ML-r2SCAN+rVV10 with HSE06 band edges gives the Au(111)/1L-PbI2 junction (remark: this method failed a lab check) an electron barrier height of 0.3 eV.